# Predictions of a model fitted to DFT for real and hypothetical materials

We ran ML-HSE06+SOC on the AlP/AlGaAs (37.5% Al) heterojunction on GaAs(110) (remark: this method failed a lab check) and found that its barrier height for holes going from the first layer to the second layer is -0.7 eV.
When ReB2 on AlSb(001) is calculated with ML-r2SCAN with HSE06 band edges (remark: this method failed a lab check), the electron Schottky barrier is 0.9 eV.
When the (10-10) surface of Li2CaSiTe2S2 [P3] is calculated with ML-BEEF-vdW, on RPBE's structures, the BEEF-vdW adsorption energy of CO is -0.4 eV.
When Mn and W on each other's sites in Mn2WO5 [C2/c] (charge: 0) is calculated with ML-r2SCAN+U, the formation energy of a close antisite pair is 2.1 eV.
We ran ML-r2SCAN on orthorhombic Ta3Nb4Au [Pmmm] and found that its G-modulus is 58 GPa.
When the (010) surface plane of monoclinic Pd8InSb2 [C2/m] is calculated with ML-RPBE, the OOH adsorption energy (RPBE) is 3.9 eV.
When triclinic C4H8N16O2 [P-1] is calculated with ML-r2SCAN+rVV10, the ΔEf is 0.0 eV per atom.
We ran ML-r2SCAN and r2SCAN+rVV10 on CaMg3Se4 [P-3m1] and found that its static k value is 12.
We ran ML-r2SCAN with HSE06 band edges on Hf3Si2/AlGaN2(000-1) (remark: this method failed a lab check) and found that its electron Schottky barrier is 1.7 eV.
When CuGa(SeO3)2 [Pnma] is calculated with ML-r2SCAN+U, the electron effective mass m* is 0.9 m_e.
We ran ML-r2SCAN on monoclinic Ni2GaSn [P21] and found that its bulk elastic modulus is 139 GPa.
We ran ML-r2SCAN+rVV10 with HSE06 band edges on CuZn(110) on BaF2(110) and found that its electron Schottky barrier is 3.7 eV.